Rough figures, taken from calculations and perturbed at random.

For a defect pair of fluorine replacing oxygen and lanthanum replacing aluminum in corundum (aluminium oxide), the approximate HSE06 metastable (−1/0) CTL below the CBM is about 1.7 eV.
Here the metastable (+3/+4) CTL below the CBM for a defect pair of tin replacing zinc and an oxygen vacancy in zinc(II) oxide (remark: Sn_Zn–v_O(+4) may not be converged) is given by approximate HSE06 as 2.06 eV.
Based on approximate HSE06, the metastable (+3/+4) CTL below the CBM for nitrogen replacing oxygen in hafnium dioxide (#29) is estimated at about 4.8 eV.
Property: metastable (0/+1) CTL below the CBM; system: an oxygen vacancy in theta-aluminium oxide; approximate HSE06 value: about 3.5 eV.
The approximate HSE06 prediction for the metastable (+2/+3) CTL below the CBM of carbon replacing oxygen in c-indium sesquioxide is 1.00 eV.
For the metastable (+4/+5) CTL below the CBM of C on O's site next to Y on Hf's site in HfO2 (Pca21) (remark: the host may rearrange around C_O–Y_Hf(+5); C_O–Y_Hf(+5) may not be converged), approximate HSE06 yields about 2.8 eV.
Approximate HSE06 predicts the metastable (0/+1) CTL below the CBM for Cl on O's site next to interstitial F in monoclinic ZrO2 (P21/c) to be about 4.1 eV.
The metastable (+1/+2) CTL below the CBM obtained with approximate HSE06 for a defect pair of a substitutional arsenic impurity and a silicon self-interstitial in elemental silicon is 1.31 eV.
When a defect pair of zirconium replacing lanthanum and an oxygen self-interstitial in hexagonal lanthanum(III) oxide (remark: the host may rearrange around Zr_La–O_i(-3)) is treated with approximate HSE06, the metastable (−3/−2) CTL below the CBM is 0.30 eV.
For the metastable (+2/+3) CTL below the CBM of a defect pair of silicon replacing gallium and an oxygen vacancy in indium gallium zinc oxide (#10, an ordered alloy), approximate HSE06 yields 0.77 eV.
